Approximate values from a learned model for known or invented materials

ML-DFT (r2SCAN) predicts that Ba4PdN7F3 [P2_12_12_1, orthorhombic] (remark: without LO-TO splitting) has a maximum zone-center phonon frequency (no LO-TO splitting) of 1907 1/cm.
ML-DFT (r2SCAN) predicts that CsRbCN2 [Cm] (remark: without LO-TO splitting) has a maximum zone-center phonon frequency (no LO-TO splitting) of 2038 1/cm.
ML-DFT (r2SCAN) predicts that Ca3RhBi2 [Pnma, orthorhombic] (remark: without LO-TO splitting) has a maximum zone-center phonon frequency (no LO-TO splitting) of 216 1/cm.
ML-DFT (r2SCAN) predicts that SrPtF6 [R-3m] (remark: without LO-TO splitting) has a maximum zone-center phonon frequency (no LO-TO splitting) of 620 1/cm.
ML-DFT (r2SCAN) gives OsO2 [Fm-3m] (remark: without LO-TO splitting) a maximum zone-center phonon frequency (no LO-TO splitting) of 606 1/cm.
ML-DFT (r2SCAN) gives SmAsS4 [I4_1/acd, tetragonal] (remark: without LO-TO splitting) a maximum zone-center phonon frequency (no LO-TO splitting) of 452 1/cm.
ML-r²SCAN+rVV10 gives K2BeBr4 [P2_1, monoclinic] (remark: without LO-TO splitting) a maximum zone-center phonon frequency (no LO-TO splitting) of 511 1/cm.
ML-r²SCAN+rVV10 predicts that Ba2CaSe3 [P-3m1] (remark: without LO-TO splitting) has a maximum zone-center phonon frequency (no LO-TO splitting) of 212 1/cm.
ML-DFT (r2SCAN) predicts that Ag4Al [P2_13, cubic] (remark: without LO-TO splitting) has a maximum zone-center phonon frequency (no LO-TO splitting) of 286 1/cm.
ML-r²SCAN+rVV10 gives Ga12SiGe2Te3P6 [P-1, triclinic] (remark: without LO-TO splitting) a maximum zone-center phonon frequency (no LO-TO splitting) of 417 1/cm.
ML-DFT (r2SCAN) gives MgAs2Se4 [C2/m] (remark: without LO-TO splitting) a maximum zone-center phonon frequency (no LO-TO splitting) of 280 1/cm.
ML-r²SCAN+rVV10 predicts that ScAsO3 [P-1, triclinic] (remark: without LO-TO splitting) has a maximum zone-center phonon frequency (no LO-TO splitting) of 793 1/cm.